Machine-learning estimates, not calculations

estimated r2SCAN+rVV10 gives Fm3̄m LaBi (100) grown on Pm3̄m TiRe (100) an ideal work of separation of 2.32 J/m^2.